Surrogate-model predictions for possibly hypothetical materials

Co2 Ta2 Zn1 [P4/mbm] by ML-r2SCAN meta-GGA -> predicted VBM–CBM gap 0.00 eV
O2 Ti1 [Pbca], missing Ti atom by ML-r²SCAN with HSE06 band edges (remark: further charges may be stable) -> charge-state transition level (0/+1) referenced to the VBM 1.18 eV
orthorhombic perovskite YScO3 (100)/monoclinic Bi2O3 (010) heterojunction by ML-r²SCAN+rVV10 with HSE06 band edges -> Ev(YScO3) - Ev(Bi2O3) -1.10 eV
(111)-oriented O6 Ra2 U1 Zr1 surface [Fm-3m] by ML-r²SCAN+U -> E_vac − E_VBM 2.89 eV
Ni1 O3 Pt1 [Cm] by ML-r²SCAN+U -> hole effective mass mp* 3.4 m_0
crystalline TiC in contact with a-ZrO2 by ML-r2SCAN meta-GGA (remark: a learned potential made the glass; this method failed a lab check) -> effective work function of the metal on the dielectric 4.74 eV
Be5Au on CdSe(0001) by ML-r2SCAN meta-GGA -> areal energy density of the interface 0.36 J m⁻²
amorphous Si38Mg31Ta22Ti9 oxynitride with 40% N by ML-r2SCAN meta-GGA (remark: a learned potential made the glass) -> per-atom formation energy -2.17 eV/atom
Ca2MgGa6Si3P12 [P-1] by ML-r²SCAN+rVV10 (remark: without LO-TO splitting) -> ω_max(Γ) 490 cm^-1
cubic antiperovskite Sr3BiN (110)/tetragonal CuGaTe2 (110) by ML-r²SCAN+rVV10 (remark: this method failed a lab check) -> separation work 0.79 J m⁻²
Sc2GeTe4 [C2/m], at 300 K by ML-r2SCAN meta-GGA -> κ_lat without phonon-isotope scattering 1.05 W/mK
hexagonal Mn5Ge3 (0001)/TiSi2 (021) [Cmcm] by ML-r²SCAN+rVV10 (remark: this method failed a lab check) -> separation work 2.49 J m⁻²
Be2 Ge3 Mg1 P6 [I-42d] by ML-HSE06 hybrid DFT -> predicted VBM–CBM gap 1.69 eV
(100)-oriented Ga1 O2 Sr3 surface [C2/m] by ML-r2SCAN meta-GGA -> surface formation energy 0.48 J m⁻²
SrSnO3/PbZr0.25Sn0.75O3 on K0.5Ag0.5Ta0.75Sb0.25O3(001) by an ML model of a dielectric-dependent hybrid + SOC (remark: this method failed a lab check) -> Ev(SrSnO3) - Ev(PbZr0.25Sn0.75O3) -1.25 eV
(01-12)-oriented B1 Ba4 Cl7 H4 surface [P3m1] by ML-r²SCAN+rVV10 -> surface formation energy 0.38 J m⁻²